Values estimated by a neural network for known or invented materials (not first-principles results).

When hexagonal InCuSi in P-6m2 is calculated with ML-r²SCAN, the permittivity at 633 nm (ε1) is -13.

We ran ML-r²SCAN on monoclinic La3ZnAl3 in C2/m and found that its permittivity at 633 nm (ε1) is 0.

We ran ML-r²SCAN on tetragonal RhAu2Bi2 in P4/mbm and found that its permittivity at 633 nm (ε1) is -4.

We ran ML-r²SCAN on Ru3Pt4Al2 in P-3m1 and found that its permittivity at 633 nm (ε1) is -10.

When tetragonal YAg3 in I4/mmm is calculated with ML-r²SCAN, the permittivity at 633 nm (ε1) is -7.

When tetragonal MgEu2Cu2O6 in P-42m is calculated with ML-r2SCAN+U, the permittivity at 633 nm (ε1) is 3.

When tetragonal NbRuPtZn in I-4m2 is calculated with ML-r²SCAN, the permittivity at 633 nm (ε1) is 15.

When monoclinic La4MgIn in C2/m is calculated with ML-r²SCAN, the permittivity at 633 nm (ε1) is -10.

When tetragonal Y10Fe2AsSe6 in I-4m2 is calculated with ML-r²SCAN, the permittivity at 633 nm (ε1) is 3.

We ran ML-r²SCAN on tetragonal ScIr2Ga in P4/mmm and found that its permittivity at 633 nm (ε1) is 5.

When rhombohedral BaPtAuGa in R3m is calculated with ML-r²SCAN, the permittivity at 633 nm (ε1) is -6.

We ran ML-r²SCAN on orthorhombic Ta6Rh5Ni in Immm and found that its permittivity at 633 nm (ε1) is 2.